Estimates for ideal, clean interfaces

| compound | functional | work of separation [J/m2] |
|---|---|---|
| FeNi(101)/CoSn2(101) stack | ML-predicted r2SCAN+rVV10 | 2.75 |